Calculated results with some random noise added

{"compound": "4H-carborundum", "system": "Zr interstitial migration, neutral charge state, unpaired electrons: 2", "method": "approximate r2SCAN", "remark": "If the spin changes on the way, to 0 unpaired electrons, the barrier in r2SCAN could be as low as 1.45 eV; If the spin changes on the way, to 0 unpaired electrons, the barrier in HSE06 could be as low as 1.50 eV", "migration barrier (within the (0 0 1) plane) [eV]": 1.75}
{"compound": "monoclinic hafnium(IV) oxide", "system": "Sr-on-Hf substitution adjacent to a Zr-on-Hf substitution", "method": "approximate HSE06", "transition level above valence band (0/-1) [eV]": 0.6}
{"compound": "bixbyite diindium trioxide", "space_group": "Ia-3", "system": "Mo-on-In substitution adjacent to a N-on-O substitution", "method": "approximate HSE06", "binding energy (positive if they attract) (Mo_In(+2) + N_O(-1) → Mo_In–N_O(+1)) [eV]": 2.26}
{"compound": "beta-gallium sesquioxide", "space_group": "C2/m", "system": "Ca-on-Ga substitution adjacent to a Cl-on-O substitution", "method": "approximate HSE06", "binding energy (positive if they attract) (Fermi level at the host's own trapped hole's level) [eV]": 0.26}
{"compound": "elemental silicon-I", "system": "substitutional C adjacent to an interstitial F atom", "method": "approximate HSE06", "transition level above valence band (+1/-1) [eV]": 1.4}
{"compound": "α-aluminum(III) oxide", "space_group": "R-3c", "system": "interstitial H atom adjacent to an interstitial H atom", "method": "approximate HSE06", "remark": "a lower state of H_i–H_i(+3) may be missing", "transition level below conduction band (+3/+2) [eV]": 8.13}
{"compound": "wurtzite aluminium nitride", "space_group": "P63mc", "system": "Ca-on-Al substitution adjacent to a Zn-on-Al substitution", "method": "approximate HSE06", "binding energy (positive if they attract) (between neutral defects) [eV]": 0.26}
{"compound": "low quartz (silicon(IV) oxide)", "system": "C-on-O substitution adjacent to a Zr-on-Si substitution", "method": "approximate HSE06", "remark": "C_O–Zr_Si(-2) has rearranged away from the named sites", "binding energy (positive if they attract) (Fermi level at the conduction band's bottom) [eV]": 1.31}